BiSn3V4Sr2 (#123) by ML-r2SCAN meta-GGA → product of resistivity and electron mean free path along the most favourable axis 27 ×10⁻¹⁶ Ω m²
GeIr6Pt (P4/mmm) by ML-r2SCAN meta-GGA → product of resistivity and electron mean free path along the most favourable axis 7 ×10⁻¹⁶ Ω m²
Ni2Y2B2HN (#99) by ML-r2SCAN meta-GGA → product of resistivity and electron mean free path along the most favourable axis 12 ×10⁻¹⁶ Ω m²
PtRhCoZr (#47) by ML-r2SCAN meta-GGA → product of resistivity and electron mean free path along the most favourable axis 13 ×10⁻¹⁶ Ω m²
Pd2Mn2Cu3CaO12 (#12) by ML-r2SCAN+U → product of resistivity and electron mean free path along the most favourable axis 74 ×10⁻¹⁶ Ω m²
Ga9Mn3La2 (#63) by ML-r2SCAN meta-GGA → product of resistivity and electron mean free path along the most favourable axis 24 ×10⁻¹⁶ Ω m²
MgPtBiO6 (P-31c) by ML-r2SCAN meta-GGA → product of resistivity and electron mean free path along the most favourable axis 32 ×10⁻¹⁶ Ω m²
YW2Ge2S (P4/mmm) by ML-r2SCAN meta-GGA → product of resistivity and electron mean free path along the most favourable axis 15 ×10⁻¹⁶ Ω m²
Nd2Pt4AuSn3 (P1) by ML-r2SCAN meta-GGA → product of resistivity and electron mean free path along the most favourable axis 15 ×10⁻¹⁶ Ω m²
Cr3V4Si2 (#164) by ML-r2SCAN meta-GGA → product of resistivity and electron mean free path along the most favourable axis 18 ×10⁻¹⁶ Ω m²
Nb3NiSb4Pt3Rh3 (#123) by ML-r2SCAN meta-GGA → product of resistivity and electron mean free path along the most favourable axis 20 ×10⁻¹⁶ Ω m²
Ta12Yb6Li10TeO42 (#44) by ML-r2SCAN meta-GGA → product of resistivity and electron mean free path along the most favourable axis 118 ×10⁻¹⁶ Ω m²
Ni5Cu10Ge3 (#187) by ML-r2SCAN meta-GGA → product of resistivity and electron mean free path along the most favourable axis 9 ×10⁻¹⁶ Ω m²
Ti6NC (#63) by ML-r2SCAN meta-GGA → product of resistivity and electron mean free path along the most favourable axis 15 ×10⁻¹⁶ Ω m²
Sc3NbRh4 (Pmma) by ML-r2SCAN meta-GGA → product of resistivity and electron mean free path along the most favourable axis 10 ×10⁻¹⁶ Ω m²
AgSn7Al4 (P-3m1) by ML-r2SCAN meta-GGA → product of resistivity and electron mean free path along the most favourable axis 12 ×10⁻¹⁶ Ω m²